Au(111) on fluorite-structured BaF2(111)
functional: ML-r²SCAN+rVV10
remark: this method failed a lab check
ideal work of separation (W_sep): 0.44 J/m²

Ca(111) on HfSi(210) (FeB structure)
functional: ML-r²SCAN+rVV10
remark: this method failed a lab check
ideal work of separation (W_sep): 1.82 J/m²